# Surrogate-model predictions for possibly hypothetical materials

With ML-r2SCAN on a learned potential's paths, we obtain for Sr diffusion via vacancies in Sr$_3$SmRhO$_6$ [R-3c] (ion charge: 2, path: the easiest) a migration barrier of 1.67 eV.